Learned estimates of DFT results

We ran ML-r2SCAN+U on a neutral vacancy on the oxygen sublattice in CsNaMnY2O6 (C2/c) (at the O-rich extreme) and found that its defect formation enthalpy ΔH_f is 3.6 eV.
When anti-Ruddlesden-Popper Na4OI2(001) on a tetragonal copper gallium sulfide (110) substrate is calculated with ML-r2SCAN+rVV10 (remark: this method failed a lab check), the work of separation is 0.2 J/m^2.
We ran ML-r2SCAN+rVV10 with HSE06 band edges on monolayer zirconium nitride chloride on a zirconium silicon sulfide electrode (remark: this method failed a lab check) and found that its Schottky barrier to the conduction band is 0.3 eV.
When Na on Zn's site in ZnSe (P63mc) (in the growth that favours it most) is calculated with ML-r2SCAN with HSE06 band edges (remark: further charges may be stable), the formation energy with the Fermi level at midgap is 0.4 eV.
We ran ML-r2SCAN with HSE06's shift on a-Ti0.85Al0.15O1.353N0.382 (remark: a learned potential made the glass; this method failed a lab check) and found that its estimated optical band gap (Tauc) is 3.3 eV.
We ran ML-r2SCAN+rVV10 on tungsten(110) deposited on tantalum disilicide (0001) (remark: this method failed a lab check) and found that its work of separation is 5.4 J/m^2.
When ScZrB3(010) surface (Cmcm) is calculated with ML-r²SCAN, the work function Φ is 3.4 eV.
When bismuth(0001) deposited on Sr-ended strontium hafnate (101) is calculated with ML-r2SCAN+rVV10 with HSE06 band edges, the Schottky barrier to the conduction band is 3.5 eV.
We ran ML-r²SCAN on Sr5W2N7 (P-1) and found that its G is 36 GPa.
We ran ML-r2SCAN with HSE06 band edges on chlorine on the sulfur site in Ba4Te2SeS (P2/m) (growth conditions most conducive to defect formation) (remark: further charges may be stable) and found that its formation energy with the Fermi level at midgap is -1.0 eV.
When Ca2GdAl3Ni2Pb (P-3m1) is calculated with ML-r²SCAN, the plasma frequency is 3.4 eV.
We ran ML-r²SCAN on Cr2Mo4Os6N3 (P-1) and found that its K_0 is 330 GPa.
When amorphous 67.5ZrO2·32.5Y2O3 is calculated with ML-r2SCAN+rVV10 (remark: a learned potential made the glass), the energy of formation from the elements is -3.8 eV per atom.
When amorphous 58.8Y2O3·16.7Nb2O5·24.6ZrO2 is calculated with ML-r²SCAN (remark: a learned potential made the glass), the static dielectric constant ε_0 is 21.
When monolayer WSSe (Se side down) on PdBi2 is calculated with ML-r2SCAN+rVV10 with HSE06 band edges (remark: this method failed a lab check), the Schottky barrier to the conduction band is 0.7 eV.
We ran ML-r²SCAN on Sr3Ru3Si (C2/m) and found that its plasma frequency is 2.3 eV.
We ran ML-r2SCAN+rVV10 on amorphous 69.4GeO2·10.4In2O3·15SiO2·5.2Ga2O3 (remark: a learned potential made the glass) and found that its Young's modulus (Y) is 64 GPa.
When Y3Ga3Si (Imm2) is calculated with ML-r²SCAN, the K_0 is 81 GPa.
We ran ML-r²SCAN on Ni and Sb on each other's sites in Ho2Ni2Sb3P (P4/nmm) (charge: 0) and found that its total energy change on exchanging the positions of two nearby atoms is 2.8 eV.
When P6/mmm ScB2(0001) on Pcca BiGaO3(010) is calculated with ML-r2SCAN+rVV10 with HSE06 band edges (remark: this method failed a lab check), the Schottky barrier to the conduction band is 0.6 eV.
We ran ML-r2SCAN+rVV10 on amorphous 63.4HfO2·19.4ZrO2·7.5Sc2O3·9.7TiO2 (remark: a learned potential made the glass) and found that its density ρ is 7.6 g cm⁻³.
When the 4H-SiC–amorphous Pr0.8Si0.2O1.6 interface is calculated with ML-r2SCAN with hybrid band edges (remark: a learned potential made the glass; this method failed a lab check; 4f levels left out), the electron barrier height is 0.7 eV.
We ran ML-r2SCAN with HSE06 band edges on chlorine on the oxygen site in LaZnAsO (P4/nmm) (remark: further charges may be stable) and found that its charge-state transition level (0/-) referenced to the VBM is 1.5 eV.
We ran ML-r²SCAN on PrRhGe3 (Pmm2) and found that its plasma frequency is 4.1 eV.